Machine-learning estimates, not calculations

Task: estimate the estimated HSE06 result for the Co_i-Li_i complex in zinc-blende ZnS.
Answer: defect-pair binding energy for Co_i(+1) + Li_i(+1) → Co_i–Li_i(+2) -0.26 eV

Q: What does estimated HSE06 give for the nearest-neighbour pair of P on the In sublattice and an empty In lattice site in bixbyite In2O3?
A: The defect-pair binding energy for P_In(+2) + v_In(-1) → P_In–v_In(+1) is 1.93 eV.

Task: estimate the surrogate HSE06 result for a complex of Ga substituting for Se and a Li_i interstitial in bulk 2H-WSe2.
Answer: binding energy (positive if they attract) (Fermi level at the valence band's top) 0.09 eV

Q: What does estimated HSE06 give for zinc in place of one gallium atom beside substitutional titanium on the gallium sublattice in zinc-blende GaAs (F-43m)?
A: The complex binding energy for total charge 0 is 0.33 eV.

Task: estimate the ML-estimated HSE06 result for the Sn_Ge-N_i complex in diamond-cubic Ge (Fd-3m).
Answer: binding energy (positive if they attract) (between neutral defects) 0.2 eV

Q: What does ML-estimated HSE06 give for Mg substituting for B with a vacancy left by a missing B atom as its nearest neighbour in h-BN (P63/mmc)?
A: The defect-pair binding energy for Mg_B(0) + v_B(-1) → Mg_B–v_B(-1) is 3.23 eV.

Task: estimate the ML-estimated HSE06 result for Na on the Ga sublattice in the first coordination shell of the Mo_Ga substitutional defect in β-Ga2O3.
Answer: defect-pair binding energy for Mo_Ga(+1) + Na_Ga(-2) → Mo_Ga–Na_Ga(-1) 1.01 eV

Q: What does ML-estimated HSE06 give for interstitial Mn with the As_C substitutional defect as its nearest neighbour in zinc-blende SiC?
A: The binding energy of the +1 complex is 0.08 eV.